Estimated by a model fitted to DFT

formula, method, remark, ideal work of separation [J m-2]
Mo(110) (Im-3m) on LaOBr(001) (P4/nmm), surrogate r2SCAN+rVV10, this method failed a lab check: work of separation, 0.56
Ni3Sn4(001) (C2/m) on SrZrO3(110) (Pm-3m), surrogate r2SCAN+rVV10, this method failed a lab check: work of separation, 1
TiN(100) (Fm-3m) on NaInSe2(01-12) (R-3m), surrogate r2SCAN+rVV10, this method failed a lab check: work of separation, 0.54
AuSn4(010) (Ccce) on Nb3B2(100) (P4/mbm), surrogate r2SCAN+rVV10, -, 2.84
Ca2AsI(0001) (R-3m) on CaCd2As2(0001) (P-3m1), surrogate r2SCAN+rVV10, -, 0.24
RuB2(110) (Pmmn) on AlInP2(100) (P-4m2) [zincblende (110)], surrogate r2SCAN+rVV10, this method failed a lab check: work of separation, 2.24
K2PtS2(001) (Immm) on TaON(100) (P2_1/c), surrogate r2SCAN+rVV10, -, 0.57
P4/mbm Ta3B2(110) on P6222 CrSi2(10-10), surrogate r2SCAN+rVV10, this method failed a lab check: work of separation, 4.74
MoO2(100) (P4_2/mnm) on TiAl3(112) (I4/mmm), surrogate r2SCAN+rVV10, -, 2.65
TaC(100) (Fm-3m) on Mn2Au(001) (I4/mmm), surrogate r2SCAN+rVV10, -, 3.92
BaTiO3(010) (Amm2) on Sr2In2O5(100) (Ima2), surrogate r2SCAN+rVV10, -, 2.02
TaN(11-20) (P-6m2) on BaSe3(101) (P-42_1m), surrogate r2SCAN+rVV10, this method failed a lab check: work of separation, 2.67
Nb3B4(101) (Immm) on As(0001) (R-3m), surrogate r2SCAN+rVV10, -, 2.02
Fm-3m Mg2Ge(111) on P63/mmc InSe(0001), surrogate r2SCAN+rVV10, -, 0.37
Cu3Au(111) on Zr-ended Zr2SnC(0001) (211 MAX structure), surrogate r2SCAN+rVV10, "this method has passed no lab check, and failed one on pairs that react", 3.75
CaHBr(001) (P4/nmm) on Bi2GeO5(110) (Cmc2_1), surrogate r2SCAN+rVV10, -, 0.16
ThRh3(110) (Pm-3m) on SrZrO3(100) (Pm-3m), surrogate r2SCAN+rVV10, this method failed a lab check: work of separation, 2.07
YSi2(103) (I4_1/amd) on AuSn(10-11) (P6_3/mmc), surrogate r2SCAN+rVV10, -, 1.54
Ti2GaN(0001) (P6_3/mmc) on ZnS(111)A (F-43m), surrogate r2SCAN+rVV10, this method failed a lab check: work of separation, 2.72
Tl(10-11) (P6_3/mmc) on Nb4N5(100) (I4/m), surrogate r2SCAN+rVV10, -, 1.12
NbB2(0001) (P6/mmm) on Y2MoO6(110) (C2/c), surrogate r2SCAN+rVV10, this method failed a lab check: work of separation, 2.11
KMgF3(100) (Pm-3m) on Ca4As2O(001) (I4/mmm), surrogate r2SCAN+rVV10, -, 0.7
SrTl(110) (Pm-3m) on Ca(100) (Fm-3m), surrogate r2SCAN+rVV10, -, 1.12
CoPt(001) (P4/mmm) on MgGeP2(110) (I-42d), surrogate r2SCAN+rVV10, this method failed a lab check: work of separation, 3.29
Fd-3m Gd2Ti2O7(110) on F-43m CdS(110), surrogate r2SCAN+rVV10, -, 0.59
P6222 NbSi2(10-10) on Fd-3m Ag2MoO4(110), surrogate r2SCAN+rVV10, this method failed a lab check: work of separation, 2.74
Co(0001) deposited on Li-ended LiAlO2(101), surrogate r2SCAN+rVV10, this method failed a lab check: a work of adhesion's change between two substrates, 0.84
CaZrO3(100) (Pnma) on CdTe(110) (F-43m), surrogate r2SCAN+rVV10, -, 0.51
Ir2Si(100) (Pnma) on Sr2TiO4(001) (I4/mmm), surrogate r2SCAN+rVV10, this method failed a lab check: work of separation, 1.65
Tm(0001) (P6_3/mmc) on RbPrSe2(10-14) (R-3m), surrogate r2SCAN+rVV10, this method failed a lab check: work of separation, 1.16
Fm-3m Yb(110) on I4/mmm Sr2TiO4(001), surrogate r2SCAN+rVV10, this method failed a lab check: work of separation, 0.94
P4/mmm SrNb4O6(001) on P4/nmm NaMgAs(001), surrogate r2SCAN+rVV10, this method failed a lab check: work of separation, 1.71